| crystal | symmetry | functional | remark | result |
|---|---|---|---|---|
| Ir2P on 3C-SiC(001) | - | ML-r2SCAN with HSE06 band edges | this method failed a lab check | hole Schottky barrier 1.59 eV |
| Na₃OCl (100) (Pm3̄m) on top of Si (111) (Fd3̄m), lattice match 2 | - | ML-r2SCAN+rVV10 | - | dipole potential step across the interface -2.53 eV |
| La₂VO₈As | I4̄m2, tetragonal | ML-r2SCAN meta-GGA | - | maximum effective transverse piezoelectric coefficient e_31,f 0.244 C/m² |
| Lu (0001) (P6₃/mmc) on top of Zr₃Ge (110) (P4₂/n) | - | ML-r2SCAN+rVV10 | - | work function of Lu minus that of Zr₃Ge -0.26 eV |